BaGd6Lu2Ni9Sn2 [P-3m1, no. 164]
functional: ML-r2SCAN
ħω_p (intraband, unscreened): 2.6 eV

La2Pt4SbAs3 [P-4m2]
functional: ML-r2SCAN
ħω_p (intraband, unscreened): 3.7 eV

Ge2InAl5 [Immm, no. 71]
functional: ML-r2SCAN
ħω_p (intraband, unscreened): 7.4 eV

YScRuRh [P4mm, no. 99]
functional: ML-r2SCAN
ħω_p (intraband, unscreened): 5.6 eV

LaFe4B [P6/mmm, no. 191]
functional: ML-r2SCAN
ħω_p (intraband, unscreened): 3.1 eV

Ca5Bi12Pd4 [Pm]
functional: ML-r2SCAN+rVV10
ħω_p (intraband, unscreened): 3.4 eV

SrNi2Rh3 [P6/mmm, no. 191]
functional: ML-r2SCAN
ħω_p (intraband, unscreened): 4.8 eV

Y4RuAu [C2/c, no. 15]
functional: ML-r2SCAN
ħω_p (intraband, unscreened): 2.1 eV

BaSr2YZn [P4/mmm, no. 123]
functional: ML-r2SCAN
ħω_p (intraband, unscreened): 2.1 eV

Cu4Pd [I4/m, no. 87]
functional: ML-r2SCAN
ħω_p (intraband, unscreened): 7.4 eV

Ca4Al6Cu4PdPt [Imm2, no. 44]
functional: ML-r2SCAN
ħω_p (intraband, unscreened): 4.5 eV

Y5TaC4 [C2/m]
functional: ML-r2SCAN
ħω_p (intraband, unscreened): 2.0 eV

Mg8InSn6 [R-3, no. 148]
functional: ML-r2SCAN+rVV10
ħω_p (intraband, unscreened): 3.4 eV

Rh4Au4Ge [I4/mmm, no. 139]
functional: ML-r2SCAN
ħω_p (intraband, unscreened): 4.8 eV

Sr3Bi2O7 [I4/mmm, no. 139]
functional: ML-r2SCAN
ħω_p (intraband, unscreened): 3.0 eV

Sc2Ni5Cu [Pbam, no. 55]
functional: ML-r2SCAN
ħω_p (intraband, unscreened): 3.3 eV

In2AuZn [P21/m, no. 11]
functional: ML-r2SCAN
ħω_p (intraband, unscreened): 7.3 eV

ThAgMn3 [R3m, no. 160]
functional: ML-r2SCAN
ħω_p (intraband, unscreened): 2.0 eV

Ba2PdAlO6 [I4/m]
functional: ML-r2SCAN
ħω_p (intraband, unscreened): 1.6 eV

MnZr4IrSi2 [Pca21, no. 29]
functional: ML-r2SCAN
ħω_p (intraband, unscreened): 2.0 eV

MgZr3Zn10Ag2Sn4 [P2/c]
functional: ML-r2SCAN
ħω_p (intraband, unscreened): 3.3 eV

Ag2Pt3Ga4Si [P-4m2, no. 115]
functional: ML-r2SCAN
ħω_p (intraband, unscreened): 5.4 eV

CuNb6Ga2 [C2/m, no. 12]
functional: ML-r2SCAN
ħω_p (intraband, unscreened): 3.6 eV

Ta4WRu5 [P4/mmm, no. 123]
functional: ML-r2SCAN
ħω_p (intraband, unscreened): 5.3 eV